Surrogate-model predictions

garnet YAG, migration of the Te interstitial, q=+2 | surrogate hybrid DFT (HSE06) | migration barrier: 1.17 eV
monoclinic gallium oxide, (N_i–Be_Ga) defect complex | ML-hybrid DFT (HSE06) (remark: shallow levels aren't counted) | (3+/2+) thermodynamic transition level below the conduction band edge: 3.82 eV
α-SnO in P4/nmm, As on O's site next to interstitial F | estimated hybrid DFT (HSE06) (remark: shallow levels aren't counted) | (+/0) thermodynamic transition level above the valence band edge: 0.09 eV
baddeleyite-type hafnium oxide, (Si_Hf–Cu_Hf) defect complex | surrogate hybrid DFT (HSE06) (remark: shallow levels aren't counted) | (2+/+) thermodynamic transition level above the valence band edge: 0.26 eV
HZO in Pc, No. 7, (O_Zr–La_Hf) defect complex, an ordered alloy | estimated hybrid DFT (HSE06) (remark: shallow levels aren't counted) | (+/0) thermodynamic transition level above the valence band edge: 1.39 eV
zinc-blende ZnTe, migration of the Mn interstitial, q=0 | ML-predicted DFT (r2SCAN) | migration barrier: 0.48 eV
m-zirconia, (Zr_i–Ta_Zr) defect complex | ML-hybrid DFT (HSE06) | binding energy (positive if bound) for Ta_Zr[+] + Zr_i[2+] -> (Ta_Zr–Zr_i)[3+]: -0.09 eV
theta-Al2O3 in C2/m, B on Al's site next to interstitial Na | ML-predicted hybrid DFT (HSE06) | binding energy (positive if bound) for Fermi level at the conduction band minimum: 1.04 eV
magnesium oxide in Fm-3m, No. 225, (Cl_i–Ga_O) defect complex | ML-predicted hybrid DFT (HSE06) (remark: shallow levels aren't counted) | (−/2−) thermodynamic transition level above the valence band edge: 4.92 eV
diamond-cubic germanium, (Zn_Ge–B_Ge) defect complex | ML-estimated hybrid DFT (HSE06) | binding energy (positive if bound) for neutral defects: -0.6 eV
zircon-type ZrSiO4, (P_Si–Ag_Si) defect complex | ML-hybrid DFT (HSE06) (remark: shallow levels aren't counted) | (2+/+) thermodynamic transition level above the valence band edge: 0.26 eV
bromellite (beryllium oxide), (Be_i–N_O) defect complex | ML-predicted hybrid DFT (HSE06) | binding energy (positive if bound) for N_O[−] + Be_i[2+] -> (N_O–Be_i)[+]: 3.24 eV
rhombohedral lanthanum aluminate, migration of the Mo interstitial, q=+6 | estimated hybrid DFT (HSE06) | migration barrier: 3.47 eV
GaP in F-43m, Si migration by the vacancy mechanism, zinc-blende, on Ga's site, paired with a vacancy of Ga, charge -2 | surrogate DFT (r2SCAN) | migration barrier: 2.62 eV
hexagonal lanthanum oxide in P-3m1, No. 164, (F_O–As_O) defect complex | estimated hybrid DFT (HSE06) | binding energy (positive if bound) for As_O[5+] + F_O[+] -> (As_O–F_O)[6+]: -0.44 eV
diamond cubic Si in Fd-3m, Be on Si's site next to interstitial H | surrogate hybrid DFT (HSE06) | binding energy (positive if bound) for Fermi level in the middle of the gap: 1.59 eV
Sc2O3 in Ia-3, Br migration by the vacancy mechanism, bixbyite, on O's site, paired with a vacancy of O, charge +3 | ML-predicted hybrid DFT (HSE06) | migration barrier: 2.22 eV
zinc-blende aluminum arsenide, (Ni_i–Mg_Al) defect complex | estimated hybrid DFT (HSE06) | binding energy (positive if bound) for Mg_Al[−] + Ni_i[2+] -> (Mg_Al–Ni_i)[+]: 1 eV
alpha-quartz silica, (Na_i–V_Si) defect complex | ML-predicted hybrid DFT (HSE06) | binding energy (positive if bound) for Fermi level in the middle of the gap: 3.18 eV
CdTe in F-43m, I migration by the vacancy mechanism, zinc-blende, on Te's site, paired with a vacancy of Te, charge +3 | ML-predicted DFT (r2SCAN) | migration barrier: 1.25 eV
wurtzite aluminum nitride in P6_3mc, No. 186, (Mg_Al–As_Al) defect complex | estimated hybrid DFT (HSE06) | binding energy (positive if bound) for Fermi level at the conduction band minimum: -0.72 eV
wurtzite GaN in P63mc, Mn on Ga's site next to interstitial Co | ML-predicted hybrid DFT (HSE06) (remark: shallow levels aren't counted) | (2+/+) thermodynamic transition level above the valence band edge: 0.98 eV
IGZO in P2/m, No. 10, (Ta_Zn–Sn_Ga) defect complex, an ordered alloy | ML-estimated hybrid DFT (HSE06) | binding energy (positive if bound) for Sn_Ga[+] + Ta_Zn[2+] -> (Sn_Ga–Ta_Zn)[3+]: -0.58 eV
rutile germanium dioxide, (Be_Ge–Al_Ge) defect complex | ML-predicted hybrid DFT (HSE06) | binding energy (positive if bound) for Al_Ge[−] + Be_Ge[+] -> (Al_Ge–Be_Ge)[0]: 0.84 eV